Machine-learning estimates, not calculations

We ran surrogate r²SCAN on P migration by the interstitial mechanism in SiC in F-43m (3C, charge +3) and found that its migration barrier is 2.43 eV.

We ran ML-predicted HSE on Nb_Si–F_i in alpha-quartz SiO2 and found that its E_bind (positive means attraction) for Nb_Si^{×} + F_i′ ⇌ (Nb_Si–F_i)′ is 0.81 eV.

When Al_Ti–Mn_Ti in anatase TiO2 is calculated with surrogate HSE (remark: shallow levels aren't counted), the ε(0/-) − E_v is 1.43 eV.

We ran surrogate HSE on substitutional Sr on the Ce site complexed with substitutional Mn on the Ce site in ceria (CeO2) and found that its E_bind (positive means attraction) for Mn_Ce′′ + Sr_Ce′′ ⇌ (Mn_Ce–Sr_Ce)′′′′ is -0.25 eV.